- Zr2TaAlB8 [P6/mmm]: ML-r²SCAN+rVV10 K0 243 GPa
- Lu3Si/SiO2 interface: ML-DFT-r2SCAN (remark: a learned potential made the glass) unrelaxed interfacial separation energy per unit area 3.1 J/m²
- Cu12BaAl2HgS16 [I-42m], (102) surface: ML-DFT-r2SCAN surface energy per unit area 0.5 J/m²
- junction between β-In0.5Al1.5O3 and β-Ga1.25Al0.75O3, (001) orientation, at the in-plane lattice constant of β-Al0.75Ga1.25O3: an ML model of a dielectric-dependent hybrid + SOC (remark: this method failed a lab check) valence band offset ΔEv (positive if lower in β-Al0.75Ga1.25O3) -0.1 eV
- Ge(110)/Ti3Pt5 interface: ML-r²SCAN with HSE06 band edges (remark: this method failed a lab check) n-type Schottky barrier 0.6 eV
- AgHg(SO4)2 [C2/m]: ML-DFT-r2SCAN estimated energy gap 0.5 eV
- YAgAl4Ge2 [R-3m]: ML-DFT-r2SCAN bulk resistivity at room temperature 17 micro-ohm cm
- cubic ScAs(100)/orthorhombic YCuS2(100) Schottky contact: ML-r²SCAN+rVV10 with HSE06 band edges (remark: this method failed a lab check) n-type Schottky barrier 1.0 eV
- SrCdSe2 [Pnma], (101) face: ML-r²SCAN+rVV10 valence band maximum below the vacuum level 5.0 eV
- SrAg2SnSe2S2 [C2]: ML-DFT-r2SCAN static dielectric constant 15
- amorphous Ge29Ga8Sb8Se24Te31: ML-DFT-HSE06 (remark: a learned potential made the glass) estimated bandgap energy with band tails omitted 1.5 eV
- junction between LaGa0.25Al0.75O3 and NaSbO3, (001) orientation, at the in-plane lattice constant of PbTiO3: an ML model of a dielectric-dependent hybrid + SOC (remark: this method failed a lab check) conduction band offset ΔEc (positive if lower in LaAl0.75Ga0.25O3) -3.3 eV